Surrogate-model predictions

Cu2O (Pn-3m), Re on Cu's site next to a vacancy of O | ML-predicted HSE06 | pairing energy (EF at the CBM, positive if bound): 0.19 eV
β-Ga₂O₃ (C2/m, monoclinic), pair made of the gallium self-interstitial and a manganese interstitial | surrogate HSE06 | pairing energy (Gaᵢ³⁺ + Mnᵢ²⁺ → (Gaᵢ-Mnᵢ)⁵⁺, positive if bound): -1.46 eV
wurtzite AlN, pair made of manganese at the aluminum position and tantalum at the aluminum position | ML-estimated HSE06 | pairing energy (neutral pair from neutral constituents, positive if bound): 3.08 eV
α-quartz SiO₂, pair made of sulfur at the oxygen position and a fluorine interstitial | estimated HSE06 | pairing energy (neutral pair from neutral constituents, positive if bound): 1.96 eV
monoclinic HfO₂ (P2₁/c, monoclinic), pair made of tellurium at the oxygen position and titanium at the hafnium position | ML-HSE06 | pairing energy (Te_O⁰ + Ti_Hf⁰ → (Te_O-Ti_Hf)⁰, positive if bound): 1.09 eV
wurtzite BeO, pair made of barium at the beryllium position and beryllium on the oxygen site | ML-estimated HSE06 | pairing energy (EF at the VBM, positive if bound): 2.51 eV
zinc-blende CdTe (F-43m), S on Te's site next to Sb on Cd's site | ML-HSE06 | pairing energy (S_Te⁰ + Sb_Cd⁺ → (S_Te-Sb_Cd)⁺, positive if bound): 0.27 eV
CuAu-I ordered In₀.₅Ga₀.₅As, pair made of hafnium at the gallium position and a gallium vacancy, an ordered alloy | surrogate HSE06 | pairing energy (neutral pair from neutral constituents, positive if bound): 1.13 eV
c-Si, pair made of a lattice vacancy and a nitrogen interstitial | ML-predicted HSE06 | pairing energy (neutral pair from neutral constituents, positive if bound): 2.83 eV
α-Al₂O₃ (R3̄c, rhombohedral), pair made of iodine at the oxygen position and manganese at the aluminum position | ML-predicted HSE06 | pairing energy (I_O⁺ + Mn_Al⁺ → (I_O-Mn_Al)²⁺, positive if bound): 0.53 eV
HfZrO4 (Pc), N on O's site next to interstitial Li, an ordered alloy | surrogate HSE06 | pairing energy (N_O⁻ + Liᵢ⁻ → (N_O-Liᵢ)²⁻, positive if bound): 0.05 eV
wurtzite GaN, pair made of fluorine at the nitrogen position and zirconium at the gallium position | ML-HSE06 | pairing energy (F_N²⁺ + Zr_Ga⁺ → (F_N-Zr_Ga)³⁺, positive if bound): -1.03 eV
4H-SiC, pair made of boron at the silicon position and indium at the carbon position | ML-predicted HSE06 | pairing energy (neutral pair from neutral constituents, positive if bound): 2.98 eV
bixbyite In₂O₃, pair made of calcium at the indium position and fluorine at the oxygen position | ML-predicted HSE06 | pairing energy (EF at the CBM, positive if bound): 0.73 eV
bixbyite Y₂O₃, pair made of aluminum at the yttrium position and an iron interstitial | surrogate HSE06 | pairing energy (Al_Y⁻ + Feᵢ⁻ → (Al_Y-Feᵢ)²⁻, positive if bound): 0.7 eV
β-Si₃N₄, pair made of yttrium at the silicon position and an oxygen interstitial | ML-estimated HSE06 | pairing energy (Y_Si⁺ + Oᵢ⁰ → (Y_Si-Oᵢ)⁺, positive if bound): 1.39 eV
monoclinic ZrO₂, pair made of tantalum at the zirconium position and zirconium on the oxygen site | surrogate HSE06 | pairing energy (Ta_Zr⁺ + Zr_O⁶⁺ → (Ta_Zr-Zr_O)⁷⁺, positive if bound): -0.75 eV
rhombohedral LaAlO₃ (R3̄c, rhombohedral), pair made of sulfur at the oxygen position and a nitrogen interstitial | ML-predicted HSE06 | pairing energy (neutral pair from neutral constituents, positive if bound): 0.11 eV
zinc-blende InP (F-43m), Ge on In's site next to a vacancy of In | estimated HSE06 | pairing energy (neutral pair from neutral constituents, positive if bound): 1.23 eV
fluorite CaF₂, pair made of lithium at the calcium position and nitrogen at the fluorine position | ML-predicted HSE06 | pairing energy (Li_Ca⁺ + N_F³⁺ → (Li_Ca-N_F)⁴⁺, positive if bound): 1.89 eV
wurtzite ZnO (P63mc), S on O's site next to Ti on Zn's site | estimated HSE06 | pairing energy (S_O⁰ + Ti_Zn²⁺ → (S_O-Ti_Zn)²⁺, positive if bound): -0.16 eV
diamond (C), pair made of magnesium at a substitutional site and a cobalt interstitial | ML-HSE06 | pairing energy (Mg_C⁻ + Coᵢ⁺ → (Mg_C-Coᵢ)⁰, positive if bound): 3.24 eV
hexagonal La₂O₃ (P3̄m1, trigonal), pair made of arsenic at the lanthanum position and boron at the lanthanum position | surrogate HSE06 | pairing energy (As_La²⁺ + B_La⁺ → (As_La-B_La)³⁺, positive if bound): 0.61 eV
2H-WSe₂ (P6₃/mmc, hexagonal), pair made of titanium at the tungsten position and an iron interstitial | surrogate HSE06 | pairing energy (Ti_W²⁻ + Feᵢ⁺ → (Ti_W-Feᵢ)⁻, positive if bound): 1 eV
2H-MoS2 (P63/mmc), Ca on Mo's site next to a vacancy of Mo | ML-estimated HSE06 | pairing energy (neutral pair from neutral constituents, positive if bound): 2.41 eV
zincblende GaAs (F4̄3m, cubic), pair made of barium at the gallium position and tellurium at the arsenic position | ML-predicted HSE06 | pairing energy (neutral pair from neutral constituents, positive if bound): 1.48 eV
rutile GeO₂ (P4₂/mnm, tetragonal), pair made of antimony at the germanium position and yttrium at the germanium position | ML-estimated HSE06 | pairing energy (EF at the VBM, positive if bound): -0.04 eV
Si2N2O (Cmc21), P on Si's site next to interstitial Fe | estimated HSE06 | pairing energy (EF at midgap, positive if bound): 0.33 eV
zinc-blende ZnSe (F-43m), La on Zn's site next to interstitial Cl | estimated HSE06 | pairing energy (La_Zn⁺ + Clᵢ⁺ → (La_Zn-Clᵢ)²⁺, positive if bound): -0.04 eV
diamond-cubic Ge (Fd-3m), Sn on Ge's site next to Te on Ge's site | ML-HSE06 | pairing energy (EF at the VBM, positive if bound): 0.06 eV
periclase (MgO), pair made of sodium at the magnesium position and a nickel interstitial | ML-estimated HSE06 | pairing energy (neutral pair from neutral constituents, positive if bound): 4.53 eV
cubic BN, pair made of silicon at the nitrogen position and zirconium at the boron position | ML-predicted HSE06 | pairing energy (neutral pair from neutral constituents, positive if bound): 3.55 eV